ML-r²SCAN+rVV10 shifted to the HSE06 gap gives GdIn<sub>3</sub>NiBiAt<sub>3</sub> in P-1, No. 2 an estimated absorption onset relative to the band gap of 0.223 eV.
ML-r²SCAN+rVV10 shifted to the HSE06 gap gives Ba4SeS3 in P2/m an estimated absorption onset relative to the band gap of 0.188 eV.
ML-r²SCAN+rVV10 shifted to the HSE06 gap gives Rb<sub>3</sub>AcCeInS<sub>6</sub> in P2/m, No. 10 an estimated absorption onset relative to the band gap of 0.604 eV.
ML-r²SCAN+rVV10 shifted to the HSE06 gap gives SnGe<sub>2</sub>I<sub>6</sub> in Fdd2, No. 43 an estimated absorption onset relative to the band gap of 0.164 eV.